Ca3Cu8Sn9Se5S15 in P2 was studied in ML-r²SCAN, where its incompressibility equals 53 GPa. Mg6NiFeO8 in P4/mmm was studied in ML-r²SCAN+U (remark: without LO-TO splitting), where its maximum zone-center phonon frequency (no LO-TO splitting) equals 614 cm-1. A neutral N vacancy in Ti7N9 in C2/m (at the N-rich extreme) was studied in ML-r²SCAN, where its formation enthalpy equals 1.23 eV. Within ML-r²SCAN, Pt and Si on each other's sites in MgPt2Si2 in I4/mmm (charge: 0) is found to have a defect formation energy E_form of a closely spaced antisite pair of 1.41 eV. Within ML-r²SCAN+rVV10 with HSE06 band edges, the CoSi2(111)–monolayer PbI2 interface (remark: this method failed a lab check) is found to have an E_c − E_F at the interface of 0.74 eV. A (110) slab of MnCoB in Amm2 was studied in ML-r²SCAN, where its specific surface energy equals 2.50 J m⁻². In2O3-ZnO-TiO2-Ga2O3 glass (36.9 mol% In2O3, 11.3 mol% TiO2 and 5 mol% Ga2O3, balance ZnO) was studied in ML-r²SCAN+rVV10 (remark: a learned potential made the glass), where its elastic modulus (E) equals 105 GPa. the PrMg(110)/cubic ZrO2(110) interface was studied in ML-r²SCAN+rVV10 (remark: this method failed a lab check), where its work of separation equals 1.85 J m⁻². Ti2GaC in P63/mmc was studied in ML-r²SCAN (remark: without LO-TO splitting), where its maximum zone-center phonon frequency (no LO-TO splitting) equals 656 cm-1. Within ML-HSE06 + SOC, AlAs/GaAs0.9375P0.0625 on Ge(110) (remark: this method failed a lab check) is found to have a band offset VBM(AlAs) − VBM(GaAs0.9375P0.0625) of -0.57 eV. TiN(001) on In2O3(110) (bixbyite structure) was studied in ML-r²SCAN+rVV10 with HSE06 band edges, where its E_c − E_F at the interface equals -0.55 eV. Sr8AlCr7F40 in P-1 was studied in ML-r²SCAN+U, where its incompressibility equals 59 GPa.